NbPtZn2 in F-43m by ML-r²SCAN → bulk modulus 176 GPa